# Machine-learning estimates for real and hypothetical materials (not first-principles results)

formula  symmetry  functional  remark  result
MnP(SO4)2  C2/m  ML-r²SCAN+U  -  m_h* 4.4 m0
Sr3LaSb3  R-3  ML-r²SCAN+rVV10  -  modulus of elasticity in shear 20.3 GPa
spinel Cr2NiO4  Fd-3m, cubic  ML-r²SCAN, quasi-harmonic to first order  -  r2SCAN-calculated average linear thermal expansivity at room temperature 5.0 ppm/°C
ScN2H5F2 (100)  P2_1/c, monoclinic  ML-r²SCAN+rVV10  -  IP 6.46 eV
Be3Zn9MoO15  P31m  ML-HSE06  -  estimated band gap 2.90 eV
TaPbF7  P2_1/m, monoclinic  ML-r²SCAN  -  static dielectric constant ε_0 21.4
Ba4Ag2Li  Cm  ML-r²SCAN  -  modulus of elasticity in shear 6.4 GPa
BaxSr1−xZrO3 (x = 0.5)/KxAg1−xTaO3 (x = 0.5) heterojunction, coherently strained to (001)-oriented SrZr0.25Sn0.75O3  -  an ML model of a dielectric-dependent hybrid with spin–orbit coupling  this method failed a lab check  conduction band offset E_c(K0.5Ag0.5TaO3) − E_c(Ba0.5Sr0.5ZrO3) -1.42 eV